Estimated by a model fitted to DFT

ML-predicted hybrid DFT (HSE06) run on 2H-MoS2 (P63/mmc), Al on Mo's site next to La on Mo's site finished: binding energy (Fermi level at the valence band maximum, > 0 is attractive) = 1.33 eV
ML-hybrid DFT (HSE06) run on MgO (Fm-3m, #225), Lu(Mg)–Cᵢ center finished: binding energy (neutral defects, > 0 is attractive) = 2.81 eV
ML-estimated hybrid DFT (HSE06) run on cubic ZnTe, I(Te)–Li(Zn) center finished: binding energy (Fermi level at the conduction band minimum, > 0 is attractive) = 0.66 eV
surrogate hybrid DFT (HSE06) run on 4H-SiC, Pd(Si)–Ti(Si) center finished: binding energy ((Pd(Si)-Ti(Si))⁰ formed from Pd(Si)⁰ + Ti(Si)⁰, > 0 is attractive) = 0.14 eV
ML-predicted hybrid DFT (HSE06) run on alpha-quartz SiO₂, C(O)–Oᵢ center finished: binding energy ((C(O)-Oᵢ)⁺ formed from C(O)⁺ + Oᵢ⁰, > 0 is attractive) = 5.59 eV
surrogate hybrid DFT (HSE06) run on cubic Y2O3 (Ia-3), Ga on Y's site next to Ti on Y's site finished: binding energy (neutral defects, > 0 is attractive) = 0.29 eV
ML-hybrid DFT (HSE06) run on rutile SnO2 (P42/mnm), Nb on Sn's site next to Si on Sn's site finished: binding energy ((Nb(Sn)-Si(Sn))⁺ formed from Nb(Sn)⁺ + Si(Sn)⁰, > 0 is attractive) = 0.23 eV
estimated hybrid DFT (HSE06) run on cubic In₂O₃, Mo(In)–Clᵢ center finished: binding energy (Fermi level at the conduction band minimum, > 0 is attractive) = 0.12 eV